Rough figures, taken from calculations and perturbed at random.

Result for Ca on Ga's site next to a vacancy of Ga in β-Ga2O3 (C2/m) (remark: Ca_Ga–v_Ga(+3) can rearrange into a lower defect; the host may rearrange around Ca_Ga–v_Ga(+3); Ca_Ga–v_Ga(0) can rearrange into a lower defect; Ca_Ga–v_Ga can rearrange into a lower defect), approximate DFT-HSE06 level, transition level ε(3+/0) measured down from the CBM: 3.82 eV.
We consider Fe migration by the interstitial mechanism in InGaAs2 (P-4m2, ordered zinc-blende, charge +2, unpaired electrons: 4) (remark: The search reached its limit of time before it had tried every likely hop, so a lower path is likelier than usual), for which the approximate DFT-r2SCAN upper bound on the 3D migration barrier is about 0.7 eV.
Estimated transition level ε(5+/3+) measured down from the CBM for C on O's site next to Mg on Al's site in alpha-Al2O3 (R-3c) (remark: C_O–Mg_Al(+5) may not be converged; the host may rearrange around C_O–Mg_Al(+3)) (approximate DFT-HSE06): about 7.01 eV.
The GB segregation energy E_seg per defect obtained with approximate r2SCAN (Ansatz, on a learned potential's structure, mesh ang: 32) for a Σ11(332) grain boundary in Rh, second form, with C in hole 1 and S for its roomy atom and C for its tight atom is about -0.81 eV.
According to approximate DFT-HSE06, the transition level ε(+/0) measured down from the CBM for the (Fe_{Ga}–V_{Ga}) defect complex in gallium nitride equals about 2.4 eV.
The approximate DFT-r2SCAN energy to transfer the dopant from the InP interior to the interface for Sn incorporated on Ga or In sites at the In0.5Ga0.5As/InP(001) heterojunction interface (sheet concentration of 1.43×10¹⁴ atoms/cm²) is -0.12 eV.
Within approximate DFT-HSE06, the metastable transition level ε(2+/+) measured from the VBM for the (P_{Si}–H_{i}) defect complex in zincblende Si0.5Ge0.5 (F-43m, no. 216, ordered mixed crystal) (remark: P_Si–H_i(+2) can rearrange into a lower defect) comes to about 0.25 eV.
Q: What is the approximate r2SCAN+rVV10 with HSE06 band edges Ev(PtSeS) - Ev(Mo0.5W0.5S2) for a MoxW1−xS2 (x = 0.5)/PtSeS van der Waals heterostructure (remark: this method failed a lab check: barrier for holes)? A: -0.50 eV.
Property: three-dimensional migration energy; system: vacancy-assisted diffusion of substitutional aluminum on carbon sites in cubic carbon (Fd-3m, no. 227, diamond-cubic, charge state -2, unpaired electrons: 1) (remark: The r2SCAN search in the smaller supercell gave a path whose top lies 0.2 eV above this path's highest saddle in that same cell); approximate DFT-HSE06 value: 7.80 eV.
The short answer is that the approximate DFT-r2SCAN transition level ε(2+/+) measured from the VBM for the (S_{O}–K_{i}) defect complex in low quartz (silica) (remark: S_O–K_i(+2) is lower with its parts further apart; S_O–K_i(+1) is lower with its parts further apart) is about -0.04 eV.
The approximate HSE06 + spin-orbit coupling prediction for the Ec(In0.125Ga0.875As0.125Sb0.875) - Ec(InAs) of the InAs/In0.125Ga0.875As0.125Sb0.875 heterojunction on a (001) GaSb substrate is about 0.78 eV.
Method: approximate HSE06 + spin-orbit coupling; property: Ec(In0.5Ga0.5As0.625Sb0.375) - Ec(GaSb); structure: the GaSb/In0.5Ga0.5As0.625Sb0.375 heterojunction on a (001) GaSb substrate; value: about -0.81 eV.
